Estimates for ideal, clean interfaces

Pnma Na2S5(110) on F-43m GaAs(100) by estimated r2SCAN+rVV10 → ideal work of separation 0.66 J/m²
magnesium fluoride (100)/barium iodide (001) junction by estimated r2SCAN+rVV10 → ideal work of separation 0.39 J/m²
hafnium dihydride (101)/boron phosphide (110) junction by estimated r2SCAN+rVV10 (remark: this method failed a lab check: work of separation) → ideal work of separation 2.23 J/m²
lithium(110)/diamond-structured carbon(001) by estimated r2SCAN+rVV10 (remark: this method failed its lab check) → ideal work of separation 2.6 J/m²
Nb3Al2C(110)/ScAlN2(110) [wurtzite (10-10)] junction by estimated r2SCAN+rVV10 (remark: this method failed a lab check: work of separation) → ideal work of separation 2.72 J/m²
zirconium dihydride (101)/niobium monoboride (111) junction by estimated r2SCAN+rVV10 → ideal work of separation 3.29 J/m²
zirconium molybdate (20-1)/xenon(111) junction by estimated r2SCAN+rVV10 → ideal work of separation 0.15 J/m²
I4/mcm Nb5Si3(100) on P63mc GaN(10-10) by estimated r2SCAN+rVV10 (remark: this method failed a lab check: work of separation) → ideal work of separation 2.66 J/m²
chromium tetraboride (100)/copper(110) junction by estimated r2SCAN+rVV10 → ideal work of separation 3.78 J/m²
Ta2GaC(0001)/VRh3(100) junction by estimated r2SCAN+rVV10 → ideal work of separation 6.07 J/m²
nickel(II) sulfide (11-20)/vanadium monoboride (010) junction by estimated r2SCAN+rVV10 → ideal work of separation 3.58 J/m²
CoPt(100)/cadmium silicon arsenide (110) junction by estimated r2SCAN+rVV10 (remark: this method failed a lab check: work of separation) → ideal work of separation 2.5 J/m²
CuAu(110)/dititanium nitride (110) junction by estimated r2SCAN+rVV10 → ideal work of separation 3.64 J/m²
technetium(0001)/zinc fluoride (101) junction by estimated r2SCAN+rVV10 (remark: this method failed a lab check: work of separation) → ideal work of separation 1.29 J/m²
CuBS2(101)/ScAlN2(010) [wurtzite (10-10)] junction by estimated r2SCAN+rVV10 → ideal work of separation 1.92 J/m²
tantalum triselenide (001)/beryllium sulfide (100) junction by estimated r2SCAN+rVV10 (remark: this method failed a lab check: work of separation) → ideal work of separation 0.38 J/m²